# Surrogate-model predictions for possibly hypothetical materials

We ran ML-r2SCAN+rVV10 with HSE06 band edges on Cu(111) in contact with AlF₃(10−10) and found that its Schottky barrier to the conduction band is 2.5 eV.
When Sb(0001) in contact with BaF₂(111) is calculated with ML-r2SCAN+rVV10 with HSE06 band edges, the Schottky barrier to the conduction band is 4.2 eV.
When Au(001) in contact with LiF(001) is calculated with ML-r2SCAN+rVV10 with HSE06 band edges, the Schottky barrier to the conduction band is 6.5 eV.
We ran ML-r2SCAN+rVV10 with HSE06 band edges on Os(0001) in contact with TiO2-terminated SrTiO₃(001) and found that its Schottky barrier to the conduction band is 0.4 eV.
When Tl(0001) on MgCO3(10−14) (calcite structure) is calculated with ML-r2SCAN+rVV10 with HSE06 band edges, the Schottky barrier to the conduction band is 2.1 eV.
When Au(001) in contact with BaWO₄(101) is calculated with ML-r2SCAN+rVV10 with HSE06 band edges, the Schottky barrier to the conduction band is 3.6 eV.
When CuZn(110) in contact with quartz-type GeO₂(0001) is calculated with ML-r2SCAN+rVV10 with HSE06 band edges, the Schottky barrier to the conduction band is 0.5 eV.
We ran ML-r2SCAN+rVV10 with HSE06 band edges on Mo(110) in contact with CaTiO₃(001) and found that its Schottky barrier to the conduction band is 0.0 eV.
We ran ML-r2SCAN+rVV10 with HSE06 band edges on Pd(001) in contact with ZnF₂(110) and found that its Schottky barrier to the conduction band is 1.8 eV.
We ran ML-r2SCAN+rVV10 with HSE06 band edges on Rh(111) on LaAlO3(10−10) (rhombohedral perovskite structure) and found that its Schottky barrier to the conduction band is 2.4 eV.
When TiN(001) in contact with SrO-terminated SrTiO₃(001) is calculated with ML-r2SCAN+rVV10 with HSE06 band edges, the Schottky barrier to the conduction band is 0.1 eV.
When Pd(001) in contact with InTaO₄(010) is calculated with ML-r2SCAN+rVV10 with HSE06 band edges, the Schottky barrier to the conduction band is 2.3 eV.